Machine-learning estimates, not calculations

We ran surrogate r²SCAN+rVV10 on cubic V3Ge(110) with a tetragonal MnPd(101) overlayer and found that its interface separation energy is 4.56 J/m^2. We ran surrogate r²SCAN+rVV10 on orthorhombic NiGe(101) with a hcp Lu(10-10) overlayer and found that its interface separation energy is 3.49 J/m^2. We ran surrogate r²SCAN+rVV10 on zinc-blende BeTe(110) with a trigonal Co2AlSi2(01-11) overlayer (remark: this method failed a lab check: work of separation) and found that its interface separation energy is 0.91 J/m^2. We ran surrogate r²SCAN+rVV10 on La(001) on Sr2TiO4(001) (K2NiF4 structure) (remark: this method failed a lab check: a work of adhesion's change between two substrates) and found that its work of interfacial separation per unit area is 1.17 J/m^2. When orthorhombic Ta3N5(110) with a trigonal Cs2PtC2(10-10) overlayer is calculated with surrogate r²SCAN+rVV10, the interface separation energy is 0.82 J/m^2. We ran surrogate r²SCAN+rVV10 on CdSb-type ZnAs(010) with a rhombohedral Bi2Te2Se(0001) overlayer and found that its interface separation energy is 0.31 J/m^2. When orthorhombic MoO3(100) with a fcc Ni(100) overlayer is calculated with surrogate r²SCAN+rVV10 (remark: this method failed a lab check: work of separation), the interface separation energy is 1.56 J/m^2. When P4/mmm MnIr(112) on C2/m Nb6C5(11-1) is calculated with surrogate r²SCAN+rVV10, the interface separation energy is 3.85 J/m^2. We ran surrogate r²SCAN+rVV10 on Pm-3m TbHg(100) on P63/mmc YSF(10-10) (remark: this method failed a lab check: work of separation) and found that its interface separation energy is 1.43 J/m^2. We ran surrogate r²SCAN+rVV10 on Cmcm Y3Ge4(001) on R-3m RbHoO2(10-11) (remark: this method failed a lab check: work of separation) and found that its interface separation energy is 1.12 J/m^2. We ran surrogate r²SCAN+rVV10 on fcc Cu(110) with a CrB-type NiB(010) overlayer and found that its interface separation energy is 2.99 J/m^2. We ran surrogate r²SCAN+rVV10 on cubic K2O(110) with a hcp Er(0001) overlayer (remark: this method failed a lab check: work of separation) and found that its interface separation energy is 1.35 J/m^2. When hexagonal Nb2GaC(10-10) with a tetragonal WSi2(001) overlayer is calculated with surrogate r²SCAN+rVV10, the interface separation energy is 2.54 J/m^2. When CsCl-type NdZn(100) with a pyrite-type PdSb2(110) overlayer is calculated with surrogate r²SCAN+rVV10, the interface separation energy is 2.5 J/m^2. We ran surrogate r²SCAN+rVV10 on orthorhombic Bi2GeO5(100) with an orthorhombic Bi2SiO5(110) overlayer and found that its interface separation energy is 0.8 J/m^2. We ran surrogate r²SCAN+rVV10 on Im-3m Cr(111) on F-43m ZnSe(111)A (remark: this method failed a lab check: work of separation) and found that its interface separation energy is 2.28 J/m^2.